- Ag₂ZnSiSe₂S₂ (space group C2, no. 5): ML-r2SCAN electron effective mass 0.199 m₀
- K7O2I2Cl (space group I4/mmm): ML-r²SCAN+rVV10 electron effective mass 0.42 m₀
- CsReBr₄ (space group Pbca, no. 61): ML-r²SCAN+rVV10 electron effective mass 22.1 m₀
- BaMgOSe (space group P6₃mc, no. 186): ML-r²SCAN+rVV10 electron effective mass 0.36 m₀
- Al₃Sn(BO₃)₄ (space group R32, no. 155): ML-r2SCAN electron effective mass 4.9 m₀
- NiPoS3 (space group R-3): ML-r²SCAN+rVV10, without spin-orbit coupling, over all directions electron effective mass 1.00 m₀
- Rb₂PtI₂Cl₄ (space group I4/mmm, no. 139): ML-r²SCAN+rVV10 electron effective mass 0.42 m₀
- K₂Sb₂SeS₃ (space group P1, no. 1): ML-r²SCAN+rVV10 electron effective mass 0.59 m₀
- Al₂Ga₄Sb₂Se₃S₃ (space group R3̄, no. 148): ML-r²SCAN+rVV10 electron effective mass 0.264 m₀
- Na2Be(SeS4)2·2H2O (space group P21/c): ML-r2SCAN electron effective mass 1.84 m₀
- MgZr₂Sc₂ZnN₆ (space group Imm2, no. 44): ML-r2SCAN electron effective mass 0.45 m₀
- C7H15F6N2O2Sb (space group P21): ML-r²SCAN+rVV10 electron effective mass 6.3 m₀
- CrO3 (space group Pnma): ML-r²SCAN+rVV10 electron effective mass 3.0 m₀
- Sm2GePt2PbBr14 (space group Cmcm): ML-r²SCAN+rVV10 electron effective mass 1.12 m₀
- BaSr₂(PO₄)₂ (space group R3m, no. 160): ML-r²SCAN+U electron effective mass 0.60 m₀
- GaSnVO₆ (space group P3̄1c, no. 163): ML-r2SCAN electron effective mass 0.93 m₀